β-YF3-type YF3 (010)/Sb (0001) interface by ML-r²SCAN+rVV10 with HSE06 band edges => φBn 3.97 eV
(0001) Na4SrAs2 surface (space group No. 166) by ML-r²SCAN+rVV10 => ionization energy 2.76 eV
RuP4 (space group No. 2) by ML-r2SCAN => average lattice thermal conductivity κL at room temperature without isotope scattering (Boltzmann transport equation, r2SCAN) 30.3 W/mK
I4/mcm Hf2Si (211)/I-42m Cu2HgSiTe4 (001) contact by ML-r²SCAN+rVV10 with HSE06 band edges (remark: this method failed a lab check) => φBn 0.37 eV
YMg4Al3B16 (space group P6/mmm) by ML-r2SCAN => ΔHf -0.26 eV atom⁻¹
Ti4N3 (space group No. 164) by ML-r2SCAN => modulus of rigidity 131 GPa
Na4Se3 (space group Pnnm), (011) surface by ML-r²SCAN+rVV10 => ionization energy 3.64 eV
NiV(SrO4)2 (space group No. 11) by ML-PBEsol+U => ε_inf 5.68
bilayer Fe2Te3 by ML-r²SCAN+rVV10 (remark: this method failed a lab check) => energy per unit area required to separate the layers 0.374 J m-2
(301) SrTa6IrO16 surface (space group No. 62) by ML-r2SCAN => WF 4.27 eV
CaSc6V2Cl2O20 (space group No. 148) by ML-r²SCAN+rVV10 => bulk modulus B 106 GPa
PtSe (space group No. 129), neutral Se vacancy defect (VSe), Se-rich chemical potentials by ML-r2SCAN => energy of formation 2.86 eV
(11-20) Rb2Sr(CO3)2 surface (space group No. 166), from the bulk band edges by ML-r2SCAN => ionization energy 5.13 eV
amorphous Hf83Ba17 oxynitride with 33% N by ML-r²SCAN with HSE06's shift (remark: a learned potential made the glass; this method failed a lab check) => estimated optical gap E_opt from Tauc extrapolation 3.55 eV
YIrF6 (space group No. 148), F vacancy defect (VF) by ML-r²SCAN with HSE06 band edges (remark: further charges may be stable) => (+1/0) thermodynamic transition level above the valence band edge 0.95 eV
Zn2MnV3O8 (space group No. 12) by ML-r2SCAN => estimated E_gap 0.11 eV